Machine-learning estimates for real and hypothetical materials (not calculations):

[ML-r²SCAN+rVV10] a-Ta-B-O (cation ratio Ta:B = 75:25) (remark: a learned potential made the glass): E-modulus = 82 GPa
[ML-DD-RSH-CAM] TlTbF4 in P3m1, terbium self-interstitial (Tb(i)) (remark: further charges may be stable; 4f levels left out): (+/0) charge transition level above the VBM = 5.46 eV
[ML-DFT-r2SCAN] Pt4Ir3In(112) surface in P4/mmm: WF = 5.26 eV
[ML-r²SCAN+rVV10] LiIn4Te2 in C2/c: predicted electronic band gap = 0.00 eV
[ML-DFT-HSE06] Cd3SnI2 in Cmce: predicted electronic band gap = 1.26 eV
[ML-DFT-r2SCAN] a-Mg-Ta-Al-O (cation ratio Mg:Ta:Al = 49:34:17) (remark: a learned potential made the glass): static dielectric constant = 13.5
[ML-HSE06 + SOC] interface of In0.375Al0.5Ga0.125As0.1875P0.8125 with AlAs1−xPx (x = 0.1875), coherently strained to (001)-oriented In0.375Al0.625As (remark: this method failed a lab check): conduction band offset E_c(AlAs0.8125P0.1875) − E_c(In0.375Al0.5Ga0.125As0.1875P0.8125) = -0.11 eV
[ML-HSEsol] Mg8Cd8OSe8S7 in Cm: predicted electronic band gap = 2.30 eV
[ML-r²SCAN+rVV10] Pb(OH)Cl in C2/m, (110) surface: IP = 6.38 eV
[ML-DFT-r2SCAN] Mg3TaBe5N7(001) surface in P21/m: specific surface energy = 1.21 J m⁻²
[ML-r²SCAN+rVV10] W (110)/Pt-ended PtCoO2 (0001) stack (remark: this method failed a lab check): interfacial cleavage energy = 6.52 J m⁻²
[ML-DFT-r2SCAN] Sr6YGa(BO3)6(3-2-12) surface in R-3, from the bulk band edges: IP = 6.38 eV
[ML-DFT-HSE06] In2SiSe4 in C2/m: predicted electronic band gap = 0.32 eV
[ML-r²SCAN+rVV10 with HSE06 band edges] CaSc2O4 (100) [Pnma] contacted by CrB4 (001) [Pnnm], coincidence cell 3 (remark: this method failed a lab check): Schottky barrier to the conduction band = 2.16 eV
[ML-r²SCAN+rVV10] hafnium tritelluride in P21/m (remark: without LO-TO splitting): highest Γ-point phonon frequency = 187 1/cm
[ML-HSE06 + SOC] AlSb/Al0.375Ga0.625Sb on GaSb(001) (remark: this method failed a lab check): valence band offset E_v(AlSb) − E_v(Al0.375Ga0.625Sb) = -0.28 eV